Estimated by a model fitted to DFT

Compound & Theory & Remark & Result \\
\hline
I4/mmm In(001) on Pnma PdSi(101) & surrogate r2SCAN+rVV10 & - & ideal work of separation (W$_{sep}$) 1.83 J/m^2 \\
P63/mmc Zr(10-11) on I-42d AgGaTe2(101) & surrogate r2SCAN+rVV10 & this method failed a lab check: work of separation & ideal work of separation (W$_{sep}$) 2.38 J/m^2 \\
HfMo$_2$(111)/Ba$_3$P$_2$O$_8$(0001) & surrogate r2SCAN+rVV10 & this method failed a lab check: work of separation & ideal work of separation (W$_{sep}$) 1.44 J/m^2 \\
Pm-3m YMg(100) on Pm-3m HfRu(111) & surrogate r2SCAN+rVV10 & - & ideal work of separation (W$_{sep}$) 4.01 J/m^2 \\
Li$_2$Te(111)/Pr$_2$O$_2$Se(01$\bar{1}$1) & surrogate r2SCAN+rVV10 & - & ideal work of separation (W$_{sep}$) 0.56 J/m^2 \\
NiAl(110)/CuPN$_2$(110) & surrogate r2SCAN+rVV10 & this method failed a lab check: work of separation & ideal work of separation (W$_{sep}$) 2.66 J/m^2 \\
P-4m2 InGaSb2(112) [zincblende (110)] on Fm-3m SnF3(100) & surrogate r2SCAN+rVV10 & - & ideal work of separation (W$_{sep}$) 0.44 J/m^2 \\
ZrRh$_3$(111)/ZnF$_2$(101) & surrogate r2SCAN+rVV10 & this method failed a lab check: work of separation & ideal work of separation (W$_{sep}$) 1.53 J/m^2 \\
Fm-3m InTe(100) on Pm-3m K3OI(110) & surrogate r2SCAN+rVV10 & this method failed a lab check: work of separation & ideal work of separation (W$_{sep}$) 0.29 J/m^2 \\
Au(110)/TiAlN$_2$(001) [rock salt (100)] & surrogate r2SCAN+rVV10 & - & ideal work of separation (W$_{sep}$) 2.12 J/m^2 \\
InS(101)/GaS(0001) & surrogate r2SCAN+rVV10 & - & ideal work of separation (W$_{sep}$) 0.33 J/m^2 \\
P63/mmc CrSb(10-10) on P4/mmm PdHg(111) & surrogate r2SCAN+rVV10 & - & ideal work of separation (W$_{sep}$) 1.85 J/m^2 \\
CuPd(110) on MgTiO$_3$(10$\bar{1}$4) & surrogate r2SCAN+rVV10 & this method failed a lab check: a work of adhesion's change between two substrates & separation work 1.1 J/m^2 \\
P6/mmm SrPd5(0001) on I4/mmm Ca4P2O(001) & surrogate r2SCAN+rVV10 & this method failed a lab check: work of separation & ideal work of separation (W$_{sep}$) 2.37 J/m^2 \\
Ni(111)/CuAl(11$\bar{2}$) & surrogate r2SCAN+rVV10 & - & ideal work of separation (W$_{sep}$) 3.71 J/m^2 \\
Fe(110) on YB$_6$(111) & surrogate r2SCAN+rVV10 & this method has passed no lab check, and failed one on pairs that react & separation work 3.15 J/m^2 \\
BaO$_2$(001)/BaSe$_3$(001) & surrogate r2SCAN+rVV10 & - & ideal work of separation (W$_{sep}$) 0.29 J/m^2 \\
CoB(110)/Zn(0001) & surrogate r2SCAN+rVV10 & - & ideal work of separation (W$_{sep}$) 2.91 J/m^2 \\
ScAs(100)/Fe(110) & surrogate r2SCAN+rVV10 & - & ideal work of separation (W$_{sep}$) 2.51 J/m^2 \\
ThIr$_5$(10$\bar{1}$0)/NbAs$_2$(20$\bar{1}$) & surrogate r2SCAN+rVV10 & - & ideal work of separation (W$_{sep}$) 3.28 J/m^2 \\
PdCoO$_2$(0001)/hexagonal Co(0001) & surrogate r2SCAN+rVV10 & - & ideal work of separation (W$_{sep}$) 4.61 J/m^2 \\
Fd-3m Si(100) on F-43m GaAs(110) & surrogate r2SCAN+rVV10 & - & ideal work of separation (W$_{sep}$) 1.79 J/m^2 \\
P63/mmc Cr2AlC(0001) on P3112 V6C5(0001) & surrogate r2SCAN+rVV10 & - & ideal work of separation (W$_{sep}$) 6.36 J/m^2 \\
Nd(0001)/Pd$_2$B(010) & surrogate r2SCAN+rVV10 & - & ideal work of separation (W$_{sep}$) 3.16 J/m^2 \\
AlN(10$\bar{1}$0)/MgCl$_2$(0001) & surrogate r2SCAN+rVV10 & - & ideal work of separation (W$_{sep}$) 0.32 J/m^2 \\
P-3m1 Sb2Te(0001) on P4/nmm ZrS(001) & surrogate r2SCAN+rVV10 & - & ideal work of separation (W$_{sep}$) 0.45 J/m^2 \\
MgPd(100)/hexagonal MoS$_2$(0001) & surrogate r2SCAN+rVV10 & this method failed a lab check: work of separation & ideal work of separation (W$_{sep}$) 1.14 J/m^2 \\
Ta(110) on YAlO$_3$(010) & surrogate r2SCAN+rVV10 & this method failed a lab check: a work of adhesion's change between two substrates & separation work 2.85 J/m^2 \\
Nb$_3$Au(100)/BaAg$_5$(11$\bar{2}$1) & surrogate r2SCAN+rVV10 & - & ideal work of separation (W$_{sep}$) 2.73 J/m^2 \\
Ir(100)/SiSe$_2$(010) & surrogate r2SCAN+rVV10 & this method failed a lab check: work of separation & ideal work of separation (W$_{sep}$) 2.39 J/m^2 \\
V(111)/Co$_2$Al$_9$(101) & surrogate r2SCAN+rVV10 & - & ideal work of separation (W$_{sep}$) 4.18 J/m^2 \\
Pmmn Cu3Al(021) on Pnma LaAsTe(100) & surrogate r2SCAN+rVV10 & this method failed a lab check: work of separation & ideal work of separation (W$_{sep}$) 1.47 J/m^2 \\